W3Tc/a-Al2O3 interface; ML-r2SCAN (remark: a learned potential made the glass); unrelaxed interfacial separation energy per unit area: 2.42 J m-2
Li8La3TaN8 (P-3m1); ML-r2SCAN; shear modulus: 68 GPa
AlZrNbO6 (P321, trigonal); ML-r2SCAN; conduction-band effective mass: 2.65 m0
Si(100)–Mo2N interface, with segregated Ga; ML-r2SCAN with HSE06 band edges (remark: this method failed a lab check); electron injection barrier: 0.59 eV
Cd0.5Mg0.5Se0.75Te0.25/AlAs interface, (001) orientation, at the in-plane lattice constant of GaSb; ML-HSE06 + SOC (remark: this method failed a lab check); valence band offset Ev(first layer) − Ev(second layer): -0.74 eV
InGaAs2(110)–YGa6 interface; ML-r2SCAN; energy per unit interface area: 0.18 J m-2
AlB7Pb8O20 (Pc, monoclinic); ML-r2SCAN; bulk modulus B0: 41.0 GPa
Ba2Au3Sb5 (Ibam, orthorhombic), paired Au-on-Sb and Sb-on-Au antisites, charge: 0; ML-r2SCAN; formation energy of a close antisite pair: 0.81 eV
GaAs/In0.0625Ga0.9375As0.5P0.5 interface, (001) orientation, at the in-plane lattice constant of GaAs; ML-HSE06 + SOC (remark: this method failed a lab check); conduction band offset Ec(second layer) − Ec(first layer): 0.21 eV
amorphous K19Si5Ga76; ML-r2SCAN+rVV10 (remark: a learned potential made the glass); density: 4.60 g/cm^3
RbTlTiO3 (C2/c, monoclinic); ML-r2SCAN; formation energy per atom: -2.32 eV per atom
Tl3VSe4 (P63, hexagonal); ML-HSE06; high-frequency dielectric constant: 7.69
GdTiO3 (Pnma); ML-r2SCAN+U; αV/3 at 300 K: 8.3 ppm/°C
Hf2ON2 (P1, triclinic), K interstitial; an ML model of the study of a defect (r2SCAN, against HSE06's band edges) (remark: further charges may be stable); E_form (mid-gap Fermi level, growth conditions favoring the defect): 5.40 eV
amorphous Ge0.57B0.07Te0.36; ML-r2SCAN (remark: a learned potential made the glass); DC dielectric constant: 25.4
SrCsAs (P63/mmc, hexagonal), for T = 300 K; ML-r2SCAN; kL (no isotope scattering): 0.93 W m-1 K-1
Sn (Cmce), (110) surface; ML-r2SCAN; E_vac − EF: 4.30 eV
AgPt2Cu (P4/mmm, tetragonal); ML-r2SCAN; bulk modulus B0: 192 GPa
a-La0.8Ti0.2O1.6 in contact with Si; ML-r2SCAN with hybrid band edges (remark: a learned potential made the glass; this method failed a lab check); CBO (insulator relative to the semiconductor): 1.84 eV
BL NbOsTe4; ML-r2SCAN+rVV10 (remark: this method failed a lab check); W_sep: 0.374 J m-2
a-B0.6Al0.4O0.91As0.39 in contact with 4H-SiC; ML-r2SCAN with hybrid band edges (remark: a learned potential made the glass; this method failed a lab check); CBO (insulator relative to the semiconductor): 1.62 eV
MgGa2SnN4 (I-42m, tetragonal), temperature: 300; ML-r2SCAN; lattice contribution to the thermal conductivity at 300 K (directional average, single isotope per element, r2SCAN + BTE): 80 W m-1 K-1
amorphous Mg0.17Si0.47Se0.16S0.2; ML-r2SCAN+rVV10 (remark: a learned potential made the glass); Young modulus: 59 GPa
RbTaOBr4 (C2, monoclinic); ML-r2SCAN; high-frequency dielectric constant: 3.79
VGe (Cm), Ge migration by the interstitial mechanism, path: the easiest; ML-r2SCAN on a learned potential's paths; diffusion energy barrier: 0.22 eV
CsRbCdTe2 (I-4m2); ML-r2SCAN+rVV10; lattice contribution to the thermal conductivity at 300 K (directional average, single isotope per element, r2SCAN + BTE): 0.62 W m-1 K-1
Se8Co2Ag3 (C2/m, monoclinic); ML-r2SCAN; bare plasma frequency ωpl: 2.13 eV
PdTe2/1L GaTe; ML-r2SCAN+rVV10; unrelaxed separation energy per unit area: 0.26 J m-2
amorphous Zr0.56Ti0.25Pb0.19O1.81; ML-r2SCAN (remark: a learned potential made the glass); DC dielectric constant: 24.5
(0001) Bi6O8S surface (R-3, rhombohedral); ML-r2SCAN; ionization potential (IP): 5.18 eV
BaCa2Zn2Cd2Ag (P3m1, trigonal); ML-r2SCAN; bare plasma frequency ωpl: 3.88 eV
AlN(10-10)–TiGa3 interface; ML-r2SCAN with HSE06 band edges (remark: this method failed a lab check); electron injection barrier: 2.35 eV